Machine-learning estimates, not calculations

cubic potassium bromide (110) on top of trigonal CaIr₂P₂(101̄0) by surrogate r²SCAN+rVV10 → interface separation energy 0.63 J/m2